* monoclinic Zn(AlF4)F (100) surface [C2/c], from the bulk band edges: ML-DFT-HSE06 ionization energy 10.7 eV
* monoclinic YWN3 (100) surface [P21/m], from the bulk band edges: ML-DFT-r2SCAN ionization energy 4.9 eV
* monoclinic Cd2ScNbO6 (001) surface [P21/c], from the bulk band edges: ML-DFT-HSE06 ionization energy 6.9 eV
* monoclinic Ba2Mg(AlO3)2 (001) surface [C2/m], from the bulk band edges: ML-DFT-r2SCAN ionization energy 3.8 eV
* orthorhombic Mg14ZnVO16 (102) surface [Pmmm], from the bulk band edges: ML-r²SCAN+U ionization energy 2.5 eV
* monoclinic Bi3AcTe6 (100) surface [P21/m], from the bulk band edges: ML-DFT-HSE06 ionization energy 5.0 eV
* orthorhombic Ba2CO4 (001) surface [Fddd], from the bulk band edges: ML-DFT-r2SCAN ionization energy 4.8 eV
* Al2GeSe [I-42d], (001) surface, from the bulk band edges: ML-DFT-r2SCAN ionization energy 5.6 eV
* orthorhombic NaP3 (021) surface [C2221], from the bulk band edges: ML-DFT-HSE06 ionization energy 4.7 eV
* triclinic C13H16N4O3 (010) surface [P-1], from the bulk band edges: ML-DFT-HSE06 ionization energy 5.7 eV
* tetragonal Cs3Ba2TaN4 (113) surface [P4/mmm], from the bulk band edges: ML-DFT-HSE06 ionization energy 1.8 eV
* orthorhombic TlTaV2O8 (001) surface [Pnma], from the bulk band edges: ML-DFT-HSE06 ionization energy 8.0 eV